Surrogate-model predictions

ML-estimated r2SCAN gives the Pd interstitial with charge +2 in LaAlO3 (rhombohedral) an activation energy for migration of 2.41 eV. estimated r2SCAN gives Mn_i, q = +3 in SiC in F-43m (3C) a migration barrier of 3.23 eV.